Machine-learning estimates, not calculations

wurtzite GaN (space group P63mc), Nb at a Ga site paired with Si replacing a Ga atom
functional: estimated HSE06
binding energy (positive if they attract) (between neutral defects): 0.13 eV

3C-SiC (space group F-43m), complex of Be on the Si site and substitutional Cl on the Si sublattice
functional: ML-predicted HSE06
binding energy (positive if they attract) (Be_Si(-1) + Cl_Si(+3) → Be_Si–Cl_Si(+2)): 1.76 eV